Approximate values from a learned model for real and hypothetical materials (not first-principles results)

crystal	symmetry	theory	result
Co9Ga8Sn2(112) surface	P4/mmm, No. 123	an ML model of the study of adsorption in HSE06+D4 (starting from r2SCAN's structures)	E_ads of CO (HSE06+D4) -2.3 eV
CaAu2Ga(10-10) surface	P63/mmc, No. 194	ML-r2SCAN meta-GGA	E_ads(O) from r2SCAN -0.9 eV
LaW3Si2(011) surface	Imma, No. 74	ML-RPBE	adsorption energy of CO calculated with the RPBE functional -2.2 eV
Ti5Pt3(0001) surface	P63/mcm, No. 193	an ML model of the study of adsorption in HSE06 (starting from r2SCAN's structures)	ΔE_ads(CO) at the HSE06 level -2.7 eV